ML-DFT-r2SCAN predicts that Cd3S2Te in Cc (remark: without LO-TO splitting) has a highest phonon wavenumber at q = 0 (without LO–TO splitting) of 276 1/cm.